| Crystal | Space group | Case | Functional | Remark | Result |
|---|---|---|---|---|---|
| amorphous Si80Ta14Ti6 oxynitride with 26% N | - | - | ML-HSE06 hybrid DFT | a learned potential made the glass | estimated gap with tail states 3.32 eV |
| BiGe4Ni3O16Pu | P-31c | - | ML-r2SCAN+U | - | average electron effective mass 14.6 m₀ |
| amorphous Si21.1Mg10.6Y10.6O35.8N21.9 | - | - | ML-r2SCAN meta-GGA | a learned potential made the glass | ΔEf -2.41 eV atom⁻¹ |
| AlNi4U (111) surface | F-43m | - | ML-r2SCAN meta-GGA | - | electron work function 4.43 eV |
| monoclinic Ta6S(100)/foordite SnNb2O6(100) junction | - | - | ML-r2SCAN+rVV10 | this method failed a lab check | ideal work of separation 2.28 J m-2 |
| CuP2Se | Pbca | I dopant on a Se site | ML-r2SCAN+rVV10 with HSE06 band edges | further charges may be stable | (+1/0) charge transition level above the VBM 0.61 eV |
| Ge3RhV12 (100) surface | Pmmm | - | ML-r2SCAN meta-GGA | - | E_surf 2.52 J m-2 |
| interface of ZnTe with Hg0.0625Cd0.9375S0.125Se0.5625Te0.3125 grown on ZnTe(110) | - | - | ML-HSE06+SOC | this method failed a lab check | conduction band step from ZnTe to Hg0.0625Cd0.9375S0.125Se0.5625Te0.3125 -1.27 eV |
| Sn(100)/N-terminated ε-Fe2N-type Ta2N(−12−11) | - | - | ML-r2SCAN+rVV10 | this method failed a lab check | ideal work of separation 1.91 J m-2 |
| crystalline IrW/amorphous HfO2 | - | - | ML-r2SCAN meta-GGA | a learned potential made the glass | unrelaxed work of separation 2.91 J m-2 |
| Cs2Al | P-62m | - | ML-r2SCAN meta-GGA | - | G 3.60 GPa |
| Ba3MgO9Ta2 | P-3m1 | magnesium–tantalum anti-site defect pair, charge: 0 | ML-r2SCAN meta-GGA | - | antisite pair formation energy (nearby sites) 1.66 eV |
| InIrRhZr | F-43m | - | ML-r2SCAN meta-GGA | - | plasma frequency 4.18 eV |
| B6GdMgRu | Pmma | - | ML-r2SCAN meta-GGA | - | G 175 GPa |
| FeRhZn2 (101) surface | P4/mmm | - | ML-DFT (PBEsol) | - | electron work function 4.42 eV |
| Cu12InSb10Se13 | P1 | - | ML-r2SCAN+rVV10 | - | bulk modulus K 59 GPa |